Estimates for ideal, clean interfaces

When R3c Ag3AsS3(11-20) on Ibam SiSe2(010) is calculated with surrogate r2SCAN+rVV10, the work of separation is 0.34 J/m^2. When Sr2Nb5O9(001) (P4/mmm) grown on RbDyO2(0001) (R-3m) is calculated with surrogate r2SCAN+rVV10 (remark: this method failed a lab check: work of separation), the work of separation is 0.39 J/m^2. When Pnma Ir2Si(100) on Fm-3m SnTe(100) is calculated with surrogate r2SCAN+rVV10 (remark: this method failed a lab check: work of separation), the work of separation is 2.4 J/m^2. When ZrTe2(0001) (P-3m1) grown on ZnS(111)A (F-43m) is calculated with surrogate r2SCAN+rVV10 (remark: this method failed a lab check: work of separation), the work of separation is 0.29 J/m^2. When Co(10-10) (P63/mmc) grown on NiSi2(110) (Fm-3m) is calculated with surrogate r2SCAN+rVV10, the work of separation is 3.59 J/m^2. We ran surrogate r2SCAN+rVV10 on Pnma NiGe(011) on R-3m PtTe(0001) and found that its work of separation is 0.92 J/m^2. We ran surrogate r2SCAN+rVV10 on ZrRh3(110) (Pm-3m) grown on NaYS2(10-14) (R-3m) (remark: this method failed a lab check: work of separation) and found that its work of separation is 2.03 J/m^2. We ran surrogate r2SCAN+rVV10 on Hf5Ge3(10-11) (P63/mcm) grown on Ta2Si(101) (I4/mcm) and found that its work of separation is 4.2 J/m^2. We ran surrogate r2SCAN+rVV10 on I41/amd ThCl4(100) on P63mc CdSe(10-10) and found that its work of separation is 0.18 J/m^2. When V2AlC(0001) (P63/mmc) grown on Pd3S(001) (Cmcm) is calculated with surrogate r2SCAN+rVV10, the work of separation is 4.09 J/m^2. When a film of Bi(0001) on NbC(001) (rock salt type) is calculated with surrogate r2SCAN+rVV10 (remark: this method has passed no lab check, and failed one on pairs that react), the work of separation is 0.72 J/m^2. We ran surrogate r2SCAN+rVV10 on MoO2(001) (P42/mnm) grown on Ge(111) (Fd-3m) (remark: this method failed a lab check: work of separation) and found that its work of separation is 1.42 J/m^2. We ran surrogate r2SCAN+rVV10 on PtP2(100) (Pa-3) grown on KNbO3(100) (Amm2) and found that its work of separation is 0.43 J/m^2. When F-43m InP(110) on P3121 B2O3(01-11) is calculated with surrogate r2SCAN+rVV10, the work of separation is 0.23 J/m^2. When Pm-3m SrHg(100) on Pnnm CrB4(101) is calculated with surrogate r2SCAN+rVV10, the work of separation is 2.61 J/m^2. When F-43m ZnTe(110) on R-3m CuInO2(01-12) is calculated with surrogate r2SCAN+rVV10, the work of separation is 0.83 J/m^2. When In(101) on GeO2(0001) (quartz structure) is calculated with surrogate r2SCAN+rVV10 (remark: this method failed a lab check: a work of adhesion's change between two substrates), the work of separation is 0.37 J/m^2. When P63/mmc Os(0001) on Cmcm Zr3AlN(010) is calculated with surrogate r2SCAN+rVV10, the work of separation is 4.97 J/m^2. We ran surrogate r2SCAN+rVV10 on Fm-3m ThP(100) on Pnma ZrGe(110) and found that its work of separation is 1.59 J/m^2. We ran surrogate r2SCAN+rVV10 on LaPb3(111) (Pm-3m) grown on Cu(111) (Fm-3m) and found that its work of separation is 2.03 J/m^2. When a film of Ca(001) on BaWO4(101) (scheelite type) is calculated with surrogate r2SCAN+rVV10 (remark: this method failed a lab check: a work of adhesion's change between two substrates), the work of separation is 0.8 J/m^2. When ZrCl2(0001) (R3m) grown on Ca2SnO4(010) (Pbam) is calculated with surrogate r2SCAN+rVV10, the work of separation is 0.36 J/m^2. When R-3c NdAlO3(10-14) on Pca21 ZrO2(110) is calculated with surrogate r2SCAN+rVV10, the work of separation is 2.61 J/m^2. When ScSb(100) (Fm-3m) grown on BaS3(100) (P-421m) is calculated with surrogate r2SCAN+rVV10 (remark: this method failed a lab check: work of separation), the work of separation is 0.7 J/m^2.